{"formula": "BiSn5HfSb", "sg": "C222", "xc": "ML-DFT (PBEsol)", "density [g/cm3]": 8.57}
{"formula": "In4HgTe3", "sg": "C2/m", "xc": "ML-r2SCAN meta-GGA", "transverse elastic wave velocity v_t [km s⁻¹]": 1.22}
{"formula": "Nb15TcC16", "sg": "Im-3m", "xc": "ML-r2SCAN meta-GGA", "net magnetic moment μ [μB per atom]": 0.000}
{"formula": "NiTiIr2O8", "sg": "R3", "xc": "ML-r2SCAN+U", "Ranganathan–Ostoja-Starzewski anisotropy index": 0.55}
{"formula": "Ca2NaPSO8", "sg": "Ama2", "xc": "ML-HSE06 hybrid DFT", "electronic contribution to the polarizability [Å³ per formula unit]": 13.0}
{"formula": "Ir6NiCr", "sg": "P4/mmm", "xc": "ML-r2SCAN meta-GGA", "maximum plasma frequency [eV]": 6.74}
{"formula": "ZrNiPd", "sg": "P-62m", "xc": "ML-r2SCAN meta-GGA", "color coordinate L*": 79.1}
{"formula": "Ti2AcKN4", "sg": "Cmc2_1", "xc": "ML-r2SCAN shifted to the HSE06 gap", "threshold energy for direct absorption of 10 per micrometer [eV]": 2.93}